Properties predicted by machine learning

Formula & Space group & Theory & Remark & Highest zone-center phonon frequency [cm-1] \\
\hline
Al3 K4 O12 Sn3 & P$\bar{4}$3n & ML-r²SCAN & without LO-TO splitting & 908 \\
Be1 In1 P3 Sn1 & I$\bar{4}$2d & ML-r²SCAN & without LO-TO splitting & 540 \\
Mg1 Se2 Zn1 & Pmn2$_1$ & ML-r2SCAN+rVV10 & without LO-TO splitting & 308 \\
F1 Fr5 O16 Si4 Tb4 & I$\bar{4}$ & ML-r²SCAN & without LO-TO splitting & 963 \\
K3ZnH5 & P4/mbm & ML-r²SCAN & without LO-TO splitting & 1630 \\
F2 In4 O9 Sr2 & C2/m & ML-r²SCAN & without LO-TO splitting & 954 \\
Ga2 Mo3 O9 & C2/c & ML-r2SCAN+U & without LO-TO splitting & 802 \\
Ag1 F10 O3 S1 Sr1 Ta3 & P4/nmm & ML-r²SCAN & without LO-TO splitting & 957 \\
In1 O1 Ti1 & P4/nmm & ML-r²SCAN & without LO-TO splitting & 536 \\
Al2 O7 Sc2 Sr1 & I4/mmm & ML-r²SCAN & without LO-TO splitting & 785 \\
CrPO$_4$·H$_2$O & C2/c & ML-r2SCAN+U & without LO-TO splitting & 3331 \\
As1 F5 Sr1 & Pbcm & ML-r²SCAN & without LO-TO splitting & 598 \\
Ge3 O25 Ti9 V2 & I$\bar{4}$m2 & ML-r2SCAN+U & without LO-TO splitting & 841 \\
Mn1 Na2 Te2 & Ibam & ML-r2SCAN+rVV10 & without LO-TO splitting & 216 \\
RuIrZn6 & P-3m1 & ML-r²SCAN & without LO-TO splitting & 249 \\
Al1 Te2 Y1 & Pm & ML-r2SCAN+rVV10 & without LO-TO splitting & 296 \\